Wherever a method is named below, the value is a machine-learned estimate of what it would give, not a calculation or measurement. Some random noise has been added.

Here the segregation energy (minimum dopant energy over interface sites minus its energy within the semiconductor) for a single lithium interstitial at the Ge (111) face beneath a layer of TaSi2 (remark: an idealized interface) is given by ML-estimated r2SCAN as about -0.5 eV.
For O on Ge's site next to interstitial Pt in zinc-blende SiGe (F-43m, an ordered alloy), ML-estimated HSE06 gives the pairing energy (neutral pair from neutral constituents, positive if bound) as about 1.98 eV.
What does ML-estimated r2SCAN give for the relaxed separation work of Ag (111) on W-terminated WC (0001) with 1 ML of oxygen trapped beneath the film (remark: not checked against measurements)? 0.51 J m-2.
This section concerns antimony substituting for Si at the interface that Si (110) forms with ErSi (remark: an idealized interface), whose dopant segregation energy (best interface site relative to the semiconductor interior, negative if the interface is preferred) in ML-estimated r2SCAN is -0.7 eV.
ML-estimated HSE06 association energy (positive = bound) for neutral pair from neutral constituents for a pair made of the zinc vacancy and zinc-site tantalum (VZn–TaZn) in zinc-blende ZnSe: about 3.4 eV.
The table lists the ML-estimated HSE06 Eb (energy released on pairing) for neutral pair from neutral constituents for a nearest-neighbor Sr_Ga–P_Ga pair in InGaZnO4 (#10, ordered alloy structure) as 3.7 eV.
The short answer is that the ML-estimated HSE06 incremental binding energy (separate cluster and interstitial minus the combined complex, all neutral) for a vacancy decorated with one Mg on adjacent substitutional sites in silicon-I with the lithium interstitial attached is 1.7 eV.
For substitutional selenium on the Si site at the boundary between Si (001) and a film of Ta2B (relaxed from COD 1511330) (remark: an idealized interface), the ML-estimated r2SCAN interface segregation energy (referenced to the dopant inside the semiconductor, negative if the best interface site attracts it) is -1.52 eV.
The ML-estimated r2SCAN best-site segregation energy for a substitutional zinc atom at the interface between GdSi2 (ThSi2 type) and Si (001) (remark: an idealized interface) is -1.92 eV.
The ML-estimated r2SCAN result for the segregation energy (final minus initial energy as the dopant leaves the semiconductor interior for the best interface site) of one tungsten atom in an interstitial position at the boundary between Si (110) and a film of PtAl2 (relaxed from COD 9009032) (remark: an idealized interface) is -3.2 eV.
With ML-estimated HSE06, the binding energy of the complex (positive = bound) for neutral defects for a complex of a titanium interstitial and a palladium interstitial (Tiᵢ–Pdᵢ) in 4H-SiC is 2.7 eV.
Applied to the W–vacancy complex (W_Sn–V_Sn) in α-SnO, ML-estimated HSE06 gives the Eb (neutral pair from neutral constituents, positive means attraction) as 1.3 eV.
ML-estimated HSE06 | a pair made of Sr on the Ge site and Sr on the Si site in zinc-blende SiGe (F-43m, compositionally ordered alloy) | binding energy for neutral defects (positive = bound) | 2.3 eV
If ML-estimated r2SCAN is used for a single arsenic atom replacing Si at the boundary between Si (111) and a film of PtGe (remark: an idealized interface), the resulting segregation energy is -0.46 eV.
The solute segregation energy (energy with the dopant at its preferred interface site less that with it in the semiconductor) that ML-estimated r2SCAN assigns to the Hf_i defect at an interface site in the Sn (white tin)/Si (001) stack (remark: an idealized interface) is -1.82 eV.
